# Learned estimates of DFT results for real and hypothetical materials (not first-principles results)

With ML-r2SCAN+rVV10, we obtain for Fe(110) on top of Mo-terminated MoB$_2$(0001) (rhombohedral MoB$_2$ type) (remark: this method failed a lab check) a work of separation of 5.1 J m-2.
With an ML model of the study of a defect (r2SCAN+rVV10, against HSE06's band edges), we obtain for the point defect H$_{i}$ in Ag$_2$HgGeTeSe$_3$ [Cm] (remark: further charges may be stable) a defect formation energy at mid-gap under the most favorable growth conditions of 1.1 eV.